Estimates for ideal, clean interfaces

Formula  Functional  Remark  Result
Pa-3 PdAs2(110) on P4/mmm TiAlN2(001) [rock salt (100)]  surrogate r2SCAN+rVV10  -  work of separation (WoS) 1.76 J m-2
Sc(0001) bonded to Ta-terminated tungsten carbide-type TaN(10−12)  surrogate r2SCAN+rVV10  this method has passed no lab check, and failed one on pairs that react  interfacial cleavage energy 3.41 J m-2
Fm-3m BaO(100)/F-43m CuCl(110) interface  surrogate r2SCAN+rVV10  -  work of separation (WoS) 0.36 J m-2
P3_121 BeF2(10-11)/P-3m1 BaMg2P2(0001) interface  surrogate r2SCAN+rVV10  -  work of separation (WoS) 0.87 J m-2